Estimated by a model fitted to DFT

| Formula | Space group | System | Method | Remark | Result |
|---|---|---|---|---|---|
| zinc-blende InP | F-43m | complex of the In vacancy and Cu at an interstitial site at nearest-neighbour separation | ML-estimated HSE06 | shallow levels aren't counted | transition level above valence band (+1/0) 0.21 eV |
| C | Fd-3m | oxygen interstitial beside interstitial sodium | ML-predicted HSE06 | - | binding energy of the complex formed via Na_i(+1) + O_i(0) → Na_i–O_i(+1) 0.97 eV |
| β-Ga2O3 | C2/m | S replacing an O atom beside Mo in place of one Ga atom | ML-HSE06 | - | fixed-charge binding energy for Mo_Ga(0) + S_O(0) → Mo_Ga–S_O(0) 0.06 eV |
| wurtzite BeO | - | vacancy of O next to interstitial Cu | ML-estimated HSE06 | - | binding energy of the pair in charge state -2 3.84 eV |
| AlAs | - | interstitial O atoms with charge -2, zinc-blende | ML-r2SCAN | - | activation energy for migration 2.13 eV |
| zinc-blende BAs | - | Ti_B with a neighbouring V_B with charge -2 | surrogate HSE06 | - | energy barrier for diffusion (excluding formation) 3.91 eV |
| β-Si3N4 | - | substitutional Fe on the Si site in the first coordination shell of the B_Si substitutional defect | ML-HSE06 | - | binding energy of the -3 complex -0.88 eV |
| polar orthorhombic HfO2 | - | Te on O moving with a neighbouring V_O in charge state +2 | ML-r2SCAN | - | rate-limiting migration barrier 2.47 eV |
| 4H-SiC | - | P_C substitution paired with Sb on the C site | ML-predicted HSE06 | shallow levels aren't counted | +2/0 charge-state transition energy above the VBM 3.01 eV |
| tetragonal SrTiO3 | - | cobalt atom at an interstitial site paired with a manganese interstitial | surrogate HSE06 | - | neutral binding energy 0.25 eV |
| HfSiO4 | I41/amd | Co migration by the interstitial mechanism, zircon-type, charge +2 | surrogate r2SCAN | - | migration barrier 0.54 eV |
| bulk 2H-WS2 | - | complex of a W vacancy and an extra, interstitial Li atom | surrogate HSE06 | - | complex binding energy, v_W(-3) + Li_i(+1) → v_W–Li_i(-2) 2.08 eV |